README: all listed values are machine-learned estimates of what the stated method would give and should not be cited as calculations or measurements. Some random noise has been added.

Surrogate r²SCAN puts the film-substrate work of separation (including relaxation, with the impurity remaining on the surface where it is more stable) for Pt3Sn(111) deposited over 11.2 atoms/nm² of F on Pd-terminated delafossite-type PdCoO2(0001) (remark: not checked against measurements) at 1.9 J/m2.
Entry for the N_i defect at the junction of TaMoN and Si(001) (remark: an idealized interface): surrogate r²SCAN dopant segregation energy (positive if the dopant prefers the semiconductor interior to every interface site) = about -3.0 eV.
The surrogate r²SCAN result for the segregation energy per atom (most stable interface position minus a position inside the semiconductor) of the B_i defect where CaAl2 meets Si(111) (remark: an idealized interface) is -2.4 eV.
The value we adopt for the surrogate r²SCAN relaxed separation work (lower of the values for leaving the impurity on the film or on the substrate) of the Ag(111)/HfO2(001) (baddeleyite type) boundary decorated with H at 0.95 monolayer coverage (remark: not checked against measurements) is 0.3 J/m2.
We report the surrogate HSE binding energy Eb for neutral defects (> 0 is attractive) for a substitutional Na impurity next to F at an interstitial site in α-germanium as 1.9 eV.
Within surrogate HSE, the Eb (neutral defects, energy released on pairing) for a phosphorus-on-oxygen substitution complexed with the iron interstitial in beta-gallium oxide comes to 1.5 eV.
We report the surrogate r²SCAN segregation energy (final minus initial energy as the dopant leaves the semiconductor interior for the best interface site) for interstitial Au at the plane of contact between Er (hcp) and Si(111) (remark: an idealized interface) as about -3.2 eV.
This section concerns a Mo interstitial complexed with a Nb interstitial in zinc-blende aluminum arsenide, whose binding energy Eb (positive means attraction) for neutral defects in surrogate HSE is 1.03 eV.
For the interface segregation energy of an extra B atom between lattice sites at the boundary between Si(110) and a film of SrGe (remark: an idealized interface), surrogate r²SCAN yields -3.41 eV.
